Estimated by a model fitted to DFT

Fe on Ti's site next to interstitial H in tetragonal SrTiO3 (space group I4/mcm) was studied in ML-HSE06 hybrid DFT (remark: shallow levels aren't counted), where its (-1/0) CTL above the VBM equals 2.98 eV.